A fitted model's guesses

ML-r2SCAN+rVV10 predicts that P63/mmc Dy(0001) on Pmn21 Cu3AsS4(110) (remark: this method failed a lab check) has a work of separation of 4.03 J/m².

ML-r²SCAN predicts that Y$_2$GaSe in Cmcm has a predicted band gap of 0.00 eV.